# Values estimated by a neural network for materials that may not exist (not first-principles results)

Crystal	Theory	ρ [g/cc]
Si0.54Al0.37La0.09O1.4N0.247 glass	an ML model of a learned potential	3.03